Estimated by a model fitted to DFT

Bi2GeO5(100)/cubic ZnS(111)B interface / surrogate r2SCAN+rVV10 / W_sep: 0.88 J m-2
Pm-3m TlCl(110) on Fm-3m Li2Se(110) / surrogate r2SCAN+rVV10 / W_sep: 0.5 J m-2
AgMg(110) on a HfSi(210) substrate / surrogate r2SCAN+rVV10 (remark: this method has passed no lab check, and failed one on pairs that react) / W_sep: 2.14 J m-2
Ge(110)/BiO2(111) interface / surrogate r2SCAN+rVV10 / W_sep: 2.78 J m-2
SrNbO3(010)/LaRh2(110) interface / surrogate r2SCAN+rVV10 / W_sep: 2.4 J m-2
TaNi3(100)/Au(111) interface / surrogate r2SCAN+rVV10 / W_sep: 3.48 J m-2
Y4C5(100)/Pd(111) interface / surrogate r2SCAN+rVV10 / W_sep: 2.76 J m-2
KYS2(0001)/GaAs(111)B interface / surrogate r2SCAN+rVV10 / W_sep: 0.65 J m-2
PrB6(111)/Ta5Si3(101) interface / surrogate r2SCAN+rVV10 / W_sep: 3.22 J m-2
TiTc(111)/Sr(0001) interface / surrogate r2SCAN+rVV10 / W_sep: 2.44 J m-2
Bi2OS2(001)/ZnTe(100) interface / surrogate r2SCAN+rVV10 / W_sep: 0.34 J m-2
Bi12GeO20(100)/AgYTe2(001) interface / surrogate r2SCAN+rVV10 / W_sep: 0.79 J m-2
Pt2Ge(10-10)/TiSi(210) interface / surrogate r2SCAN+rVV10 / W_sep: 3.31 J m-2
Fm-3m Co2MnSn(100) on Im-3m Mo(100) / surrogate r2SCAN+rVV10 / W_sep: 4.89 J m-2
NbIr3(110)/ZrSe3(101) interface / surrogate r2SCAN+rVV10 (remark: this method failed a lab check: work of separation) / W_sep: 2.6 J m-2
HoHg(111)/Sb(0001) interface / surrogate r2SCAN+rVV10 / W_sep: 1.87 J m-2